Estimated by a model fitted to DFT

crystal  method  remark  work of separation W_sep [J/m^2]
P63/mmc Hf(10-10) on P63/mmc ZrNi3(10-11)  surrogate r2SCAN+rVV10  -  5.2
I4/mcm Ta5Ge3(110) grown on Pm-3m ScRh3(100)  surrogate r2SCAN+rVV10  -  5.5
P63mc MoN(11-20) on Pnma SrZnO2(001)  surrogate r2SCAN+rVV10  this method failed a lab check: work of separation  2
F-43m InP(111)B on P-3m1 MgI2(0001)  surrogate r2SCAN+rVV10  -  0.2
I-42d CdSnAs2(110) on Fm-3m Cs2TeCl6(110)  surrogate r2SCAN+rVV10  -  0.3
Pm-3m TiRu(111) grown on P6_3/mcm Hf5Si3(0001)  surrogate r2SCAN+rVV10  -  5.4
Pd(111) on NbO(110)  surrogate r2SCAN+rVV10  this method has passed no lab check, and failed one on pairs that react  3.6
P6_3/mmc Hf(0001) grown on Pbca ZnSb(010)  surrogate r2SCAN+rVV10  this method failed a lab check: work of separation  2.4